orthorhombic YbGa2Ge3 (Cmc21), (010) slab; ML-r2SCAN; work function 4.29 eV
InAs1−xSbx (x = 0.125)/InP1−xSbx (x = 0.4375) heterostructure, (001) orientation, at the in-plane lattice constant of InAs; ML-HSE06 + SOC (remark: this method failed a lab check); valence band offset ΔE_v (positive if lower in InP0.5625Sb0.4375) -0.08 eV
In0.8125Ga0.1875As/In0.0625Al0.9375As on In0.8125Ga0.1875As(001); ML-HSE06 + SOC (remark: this method failed a lab check); conduction band offset ΔE_c (positive if lower in In0.8125Ga0.1875As) 0.83 eV
tetragonal CsNO3 (P43), (100) slab; ML-r2SCAN; E_vac − E_VBM 5.86 eV
CrTiVTe4 (Cm); ML-r²SCAN+D4; shear modulus G 33.6 GPa
Au3Zn/Ga2AsSb (001) interface; ML-r²SCAN with HSE06 band edges (remark: this method failed a lab check); n-type barrier height 0.23 eV
orthorhombic Be26Si3P16 (C222), (010) slab, from the bulk band edges; ML-HSE06; E_vac − E_VBM 4.77 eV
rhombohedral Cr2Ir3Ag (R-3m), (10-11) slab; ML-r2SCAN; work function 4.39 eV
orthorhombic Zr3Ta4NbPC6 (P212121); ML-r2SCAN; intrinsic resistivity at 300 K 49 μΩ·cm
SnIn2SiAs4 (I-42m), Si vacancy, in the growth that favours it most; ML-r²SCAN with HSE06 band edges (remark: further charges may be stable); defect formation enthalpy with the Fermi energy at midgap 1.60 eV
Ni69Fe16Ga7Si8 glass; ML-r2SCAN (remark: a learned potential made the glass); formation energy per atom -0.10 eV per atom
HfGeO4 (Cmmm), Al on Ge's site; ML-DD-RSH-CAM (remark: further charges may be stable); E(0/-) - E_VBM 1.46 eV
film of cubic Pd16S7 (110) on cubic Tl2PtCl6 (100), coincidence cell 3; ML-r²SCAN+rVV10 with HSE06 band edges (remark: this method failed a lab check); n-type barrier height 0.53 eV
trigonal TiTa2VC2 (P3m1), (11-20) slab; an ML model of the study of adsorption in HSE06 (starting from r²SCAN+rVV10's structures); E_ads(O) from HSE06 -3.02 eV
trigonal AgInP2Se6 (P-31c), N-on-Se substitution; ML-r²SCAN+rVV10 with HSE06 band edges (remark: further charges may be stable); E(+/0) - E_VBM 0.10 eV
Ag42Te31Se27 glass; ML-r²SCAN with HSE06's shift (remark: a learned potential made the glass; this method failed a lab check); estimated Tauc gap 0.67 eV
cubic Ba2La4Co2WO14 (Fm-3m); ML-r²SCAN+U and HSE06; ε(0) 26.1
amorphous HfO2–crystalline Ba3Cr interface; ML-r2SCAN (remark: a learned potential made the glass); unrelaxed work of separation 2.68 J/m²
amorphous HfSiO4–TlW interface; ML-r2SCAN (remark: a learned potential made the glass); unrelaxed work of separation 0.29 J/m²
monoclinic Sr2Mn2Sb2S (C2/m), (111) slab, from the bulk band edges; ML-r2SCAN; E_vac − E_VBM 3.88 eV
BaNi2O3 (Cmmm), at 300 K; ML-r2SCAN; lattice thermal conductivity κ_pure of isotopically pure material 6.4 W m-1 K-1
monoclinic Y2Ag2US6 (C2/m); ML-HSE06; estimated VBM–CBM gap 2.50 eV
monoclinic BaS2F10 (C2/c), F hopping between interstitial positions, ion charge: -1, path: the easiest; ML-r²SCAN+rVV10 on a learned potential's paths; E_m 0.30 eV
Sn3Ge18Si12Te67 glass; ML-r²SCAN+rVV10 (remark: a learned potential made the glass); formation energy per atom 0.04 eV per atom